Machine-learning estimates, not calculations

{"compound": "Mo3Ge(110)/SrNbO3(100)", "method": "surrogate r2SCAN+rVV10", "work of separation [J/m2]": 2.7}
{"compound": "P63/mmc MoS2(0001) on Fm-3m KH(110)", "method": "surrogate r2SCAN+rVV10", "work of separation [J/m2]": 0.3}
{"compound": "CuAu3(111)/Al(110)", "method": "surrogate r2SCAN+rVV10", "work of separation [J/m2]": 2.5}
{"compound": "TiAl(001)/PtTe2(0001)", "method": "surrogate r2SCAN+rVV10", "work of separation [J/m2]": 2.4}
{"compound": "K2PtS2(011)/InSb(110)", "method": "surrogate r2SCAN+rVV10", "work of separation [J/m2]": 0.2}
{"compound": "NiSb2(101)/NbRuSb(100)", "method": "surrogate r2SCAN+rVV10", "remark": "this method failed a lab check: work of separation", "work of separation [J/m2]": 2.2}
{"compound": "Ni3N(0001)/YRh2(111)", "method": "surrogate r2SCAN+rVV10", "work of separation [J/m2]": 3.9}
{"compound": "Nb2GaC(0001)/ScRh3(110)", "method": "surrogate r2SCAN+rVV10", "work of separation [J/m2]": 5.4}
{"compound": "Cmcm ZrSi2(001) on Fm-3m Ag(111)", "method": "surrogate r2SCAN+rVV10", "work of separation [J/m2]": 2}
{"compound": "La(001)–SrO-terminated cubic perovskite-structured SrTiO3(001) interface", "method": "surrogate r2SCAN+rVV10", "remark": "this method failed a lab check: a work of adhesion's change between two substrates", "work of separation [J/m2]": 1.1}
{"compound": "ZnSiAs2(100)/hexagonal CuAlO2(10-10)", "method": "surrogate r2SCAN+rVV10", "work of separation [J/m2]": 0.8}
{"compound": "BaCO3(101)/ZrS3(001)", "method": "surrogate r2SCAN+rVV10", "work of separation [J/m2]": 0.3}
{"compound": "LaPt2(110)/Mo3Si(110)", "method": "surrogate r2SCAN+rVV10", "work of separation [J/m2]": 3.9}
{"compound": "δ-NbN(100)/FeCo(110)", "method": "surrogate r2SCAN+rVV10", "work of separation [J/m2]": 2.8}
{"compound": "FeAs2(010)/La2Hf2O7(110)", "method": "surrogate r2SCAN+rVV10", "work of separation [J/m2]": 0.5}
{"compound": "monoclinic MoO2(100)/TmAu(111)", "method": "surrogate r2SCAN+rVV10", "work of separation [J/m2]": 2.7}
{"compound": "P-3m1 Ta2C(10-10) on Pbcm TlF(100)", "method": "surrogate r2SCAN+rVV10", "remark": "this method failed a lab check: work of separation", "work of separation [J/m2]": 1}
{"compound": "Pmmn RuB2(001) on P42/mnm MgH2(110)", "method": "surrogate r2SCAN+rVV10", "remark": "this method failed a lab check: work of separation", "work of separation [J/m2]": 2.3}
{"compound": "Fm-3m PtIn2(111) on P-3m1 Sm2O2Se(01-11)", "method": "surrogate r2SCAN+rVV10", "remark": "this method failed a lab check: work of separation", "work of separation [J/m2]": 0.7}
{"compound": "I4/mmm Pr2O2Te(101) on I-42d CaGeN2(110)", "method": "surrogate r2SCAN+rVV10", "work of separation [J/m2]": 1.2}
{"compound": "ZnAl2S4(111)/Nd2O2S(0001)", "method": "surrogate r2SCAN+rVV10", "work of separation [J/m2]": 1.2}
{"compound": "Zn(0001)–HfO2(210) (polar orthorhombic hafnia type) interface", "method": "surrogate r2SCAN+rVV10", "remark": "this method failed a lab check: a work of adhesion's change between two substrates", "work of separation [J/m2]": 0.8}
{"compound": "Pd(111)–olivine-structured BeAl2O4(101) interface", "method": "surrogate r2SCAN+rVV10", "remark": "this method failed a lab check: a work of adhesion's change between two substrates", "work of separation [J/m2]": 1.4}
{"compound": "Hf(10-10)/NdCd(110)", "method": "surrogate r2SCAN+rVV10", "work of separation [J/m2]": 2.6}